Estimates, from a fitted model

# ML-estimated modulus of compression [gigapascals]; ML-estimated average volume per atom [Å³]; ML-estimated point of fusion [K]
Hf<sub>2</sub>B<sub>2</sub>O<sub>7</sub>, 223 10.1 1981
TaSb, 138 21 2035
Ti<sub>2</sub>Cl<sub>5</sub>, 16.6 23 810
NbCoC2, 273 9.8 2053
B2Te2Se, 24.2 24 866
Ti<sub>3</sub>Si<sub>0.7</sub>Ge<sub>0.3</sub>C<sub>2</sub>, 176 12.1 2472
AuCr<sub>2</sub>O, 150 12.9 1641
CuTa<sub>2</sub>C, 221 13.5 2199
HfN3, 160 10.8 1705
CdCa, 35.2 28 1104
Al<sub>2</sub>MgSe<sub>4</sub>, 44.3 24 1368
RhTcCoFe, 216 13.0 1581
SrCuGe<sub>2</sub>S<sub>6</sub>, 42.1 22 1079
FeCs<sub>4</sub>C<sub>3</sub>, 14.8 33 816
Hf<sub>3</sub>Br<sub>7</sub>, 27.0 27 1071
V<sub>2</sub>Sm<sub>2</sub>H<sub>2</sub>Se<sub>4</sub>O<sub>17</sub>, 59 13.1 974